| compound | symmetry | system | theory | remark | result |
|---|---|---|---|---|---|
| Cu2Cd3P10 (1 0 3) surface | Immm | from the bulk band edges | ML-r2SCAN | - | ionization potential 5.10 eV |
| Sr2V2O7 (1 3 1) surface | P-1 | - | ML-r2SCAN | - | ionization potential 6.97 eV |
| 2L-NbNi2Se3 | - | - | ML-r²SCAN+rVV10 | this method failed a lab check | work of separation 0.350 J/m² |
| K4AgCl5 | I-4 | - | ML-r²SCAN+rVV10 | - | bulk modulus 19.5 GPa |
| In0.25Ga0.75As/InAs heterostructure (substrate: GaP(110)) | - | - | ML-HSE06 with spin–orbit coupling | this method failed a lab check | hole barrier from the first layer into the second -0.27 eV |
| Im-3m Fe(110) on I-42d CuGaSe2(101), fit 2 | - | - | ML-r²SCAN+rVV10 | this method failed a lab check | work of separation 2.03 J/m² |
| amorphous Ge31Sb7Se62 | - | - | ML-HSE06 | a learned potential made the glass | estimated gap without tail states 2.11 eV |
| Au4Tl3Sn4 | Immm | - | ML-r2SCAN | - | energy of formation -0.05 eV per atom |
| ScCl3(0001) (R-3)/TlBiS2(0001) (R-3m) heterojunction | - | - | ML-r²SCAN+rVV10 with HSE06 band edges | - | valence offset (film less substrate) -4.42 eV |
| RbNaCdGe2S6 | P3 | - | ML-r2SCAN | - | mean electron mass 0.48 electron masses |
| GaN/a-Nb0.9Zn0.1O2.35 interface | - | - | ML-r²SCAN with hybrid band edges | a learned potential made the glass; this method failed a lab check | electron barrier 0.84 eV |
| amorphous Al68Ga32 oxynitride with 20% N | - | - | ML-r²SCAN with HSE06's shift | a learned potential made the glass; this method failed a lab check | estimated Tauc gap 3.98 eV |
| a-SiO2/a-HfO2 heterostructure with a ternary oxide interlayer of 75 cation% Yb and 25 cation% Sr | - | - | ML-r2SCAN | a learned potential made the glass; this method failed a lab check; the HfO2 is largely crystalline | threshold shift -0.528 V |
| In(001)/1L-PbI2 | - | - | ML-r²SCAN+rVV10 | - | unrelaxed work of separation 0.24 J/m² |
| β-Al0.25In0.25Ga1.5O3/β-Al1.5In0.5O3 heterostructure (substrate: β-Ga2O3(010)) | - | - | an ML model of a dielectric-dependent hybrid with spin–orbit coupling | this method failed a lab check | hole barrier from the first layer into the second 0.24 eV |
| IrAu2Zn5 | I4/mmm | - | ML-r2SCAN | - | shear modulus 42.2 GPa |
| Mn4Al3Fe2Co4Si5 | I-4m2 | - | ML-r2SCAN | - | resistivity at 300 K 32.0 μΩ cm |
| NiPt2Te2 | C2/c | (100) surface | ML-RPBE | - | adsorption energy of C by RPBE 4.00 eV |
| In0.75Ga0.25As/In0.25Al0.75As0.875P0.125 heterostructure (substrate: In0.375Al0.625As(001)) | - | - | ML-HSE06 with spin–orbit coupling | this method failed a lab check | hole barrier from the first layer into the second 0.50 eV |
| amorphous In2O3–HfO2–La2O3–P2O5 (39.5 mol% In2O3, 45 mol% HfO2, 11.6 mol% La2O3, 3.9 mol% P2O5) | - | - | ML-r²SCAN with HSE06's shift | a learned potential made the glass; this method failed a lab check | estimated Tauc gap 3.59 eV |
| amorphous Si62Na28B10 oxide | - | - | ML-r2SCAN | a learned potential made the glass | static dielectric constant 5.06 |
| LiMgMoN3 | Cc | - | ML-r2SCAN | - | mean electron mass 1.29 electron masses |
| Ho4B6O15 | C2/c | - | ML-r2SCAN | - | shear modulus 102 GPa |
| CsPrW2O8 | C2/c | - | ML-r2SCAN | - | mean lattice thermal conductivity with one isotope of each element at 300 K by the Boltzmann equation in r2SCAN 2.59 W/(m K) |